Estimates, from a fitted model

Columns: ML-estimated fundamental gap [eV]; ML-estimated atomic volume [Å³]
In1.76Fe0.24O3 2.84 12.37
La₃BrO₄ 5.16 19.01
Fe2GeSe4 0.58 21.4
HoIO 4.53 23.5
Sn₂SbS₁.₁₈Se₀.₈₂I₃ 1.56 33.3
YbMn₀.₉Ni₀.₁O₃ 1.50 11.21
Ba₃Yb₂O₅F₂ 4.14 16.98
Zn₀.₃O₀.₅₅Al₀.₄₅P₀.₇ 1.79 14.32
LiPd0.8Ge0.2Br3 1.56 26.2
Cs₂SnHgO₄ 3.03 21.4
La4Zn(BiSe5)2 1.13 26.8
La2Na2Sb2S9 2.05 24.4
VAg(BrO₄)₂ 2.20 14.50
K3.6Na0.4HgP2 1.44 34.5
Lu₂MgSi₂.₈₅Ge₀.₁₅O₁₀ [P2₁/m, no. 11] 7.10 11.91
Mg₂SbN₃ 2.76 13.39
Sr₂MnS₅ 1.75 22.7
CsDy2Ag3PtS6 1.86 23.0
Cr₂HfS₅ 0.95 18.11
Te₂W₃S₇Br₁₀ 1.70 28.8
Y₆Al₂SiS₁₄ 2.84 20.9
FeBrO 2.30 18.41
Ba₂SiTe₅ 1.33 35.8
Ag₃PO₃Se 2.01 15.89
SmN66 6.49 19.37
MoCu(ClS₃)₂ 1.57 22.7
LuHO₂ 5.73 10.62
BiSI₀.₈Br₀.₂ 1.58 29.4
LaDy₀.₇Ho₀.₃O₃ 5.25 15.52
Ca₃Si₀.₅₈Ge₀.₄₂O 0.82 21.2
Sn₂SNCl₆ 3.10 28.2
RbSiNO 5.29 15.20